Estimates, from a fitted model

For each compound: ML-estimated direct gap [eV]; ML-estimated Debye characteristic temperature [kelvins]; ML-estimated temperature of fusion [K]; ML-estimated band gap [eV]
CuYbSiS4 1.59, 280, 1391, 2.1
InAl4Y5P10 1.70, 380, 1704, 1.6
Ge0.91Sn0.09 0.54, 330, 878, 0.49
Bi2CaSe4 1.01, 190, 1213, 0.61
Cl12Pt2Tl6Zn 2.90, 130, 629, 2.1
Cu0.97Fe0.03O 1.42, 340, 1340, 1.5
ZnAl1.52Ga0.48O4 6.25, 690, 2073, 5.9
In0.06Al0.94CuSeS 2.73, 310, 1417, 2.9
Li2.96Na0.04N 2.59, 660, 1057, 2.2
BiTe0.09Se0.91I 1.24, 130, 822, 1.1
SnRhTa 2.16, 310, 1896, 1.4
Ca0.08Hg0.92Te 0.24, 130, 879, 0.32
HgTePd3Se6 0.85, 180, 906, 0.67
VEuTlO4 1.55, 260, 1400, 1.8
Cs2AgBiH1.16I4.84 (Fm-3m) 1.77, 110, 695, 1.5
K4Sb3SeClO12 4.57, 300, 1163, 3.8
Sn2Eu3Cs2Se8 1.70, 150, 1218, 1.7
Mo0.99Re0.01Se2 1.45, 250, 1530, 1.4
Y3.1Nb0.9O6.91 4.31, 510, 2378, 4.0
Ba0.61Sr0.39TiO3 (Pm-3m) 3.65, 480, 2075, 3.3
MnO1.8Te0.2 2.40, 450, 1655, 2.6
GdN0.96P0.04 1.20, 420, 2553, 1.2
K3LaI6 (Fm-3m) 4.14, 110, 848, 3.9
HgEr2S4 1.64, 210, 1673, 1.9
Cr2Te3O12 2.62, 490, 1500, 2.4
Ga5CuS8 2.68, 320, 1388, 2.6
TaAg3SSe3 2.62, 150, 1059, 2.2
BaMo6Se8 0.45, 220, 1519, 0.63
TiTlSeS5 1.70, 210, 872, 1.3
Cd0.08Fe0.92Te 0.65, 180, 1159, 0.57
Mn2Rb3F7 6.11, 330, 1147, 6.5
ZnTiNd2O6 4.44, 440, 2000, 3.4